Read every value below as a machine-learned estimate of what the stated method would give, not as a calculation or measurement. Some random noise has been added.

The ML-estimated HSE06 trap binding energy (last interstitial only, all species neutral, positive if trapped) for Si (Fd-3m) containing a single Ni interstitial attached to a single S2V defect is 2.23 eV.
The entry for Nb at an interstitial site trapped by the vacancy-dopant cluster Sn2V in germanium (remark: all defects neutral) records the ML-estimated HSE06 incremental interstitial binding energy as 2.3 eV.
The short answer is that the ML-estimated HSE06 pair binding energy for Ba substituting for Ge and an extra Na atom between lattice sites on neighbouring sites in SiGe, ordered as zinc blende (the real alloy is random) (remark: all defects neutral) is about 1.82 eV.
Note that the ML-estimated HSE06 total complex binding energy (summed formation energies of the neutral constituents minus that of the neutral cluster) for a complex of one vacancy and two Zn and two As on adjoining lattice sites in Ge (Fd-3m) is 5.3 eV.
At the ML-estimated HSE06 level, the defect-defect binding energy for the 1NN complex of substitutional Cu with substitutional Ni in germanium (remark: all defects neutral) is 0.5 eV.
Next is the F_Ge substitutional defect directly beside Fe at an interstitial site in SiGe (remark: all defects neutral), where ML-estimated HSE06 puts the defect-defect binding energy at about 2.7 eV.
Next is the Se_Si substitutional defect and substitutional B on the Si site on neighbouring sites in SiGe, ordered as zinc blende (the real alloy is random), where ML-estimated HSE06 puts the binding energy (cost of moving the two defects far apart, all species neutral) at 1.5 eV.
Using ML-estimated HSE06, we find that the pair binding energy (neutral charge states, negative if unbound) for the 1NN complex of the Mn_Ge substitutional defect with an extra Mn atom between lattice sites in germanium is 2.30 eV.
Modelling a single Ti atom replacing Si immediately neighbouring substitutional Se in silicon with ML-estimated HSE06, one finds that the pair binding strength (energy by which the neutral pair lies below its separate neutral constituents) is 1.2 eV.
